Ca₃GePo [Pnma, orthorhombic] by ML-DFT-r2SCAN -> lattice contribution to the thermal conductivity at 300 K (directional average, single isotope per element, r2SCAN + BTE) 1.00 W m⁻¹ K⁻¹